{"formula": "CsTbZnSe3", "sg": "Cmcm", "case": "substitutional Mg on the Tb site", "xc": "ML-r2SCAN+rVV10 with HSE06 band edges", "remark": "further charges may be stable; 4f levels left out", "acceptor ionization energy (−/0) [eV]": 0.58}
{"formula": "As3H14FInN2S6P2", "sg": "P-1", "xc": "ML-r2SCAN+rVV10", "shear modulus [GPa]": 6.5}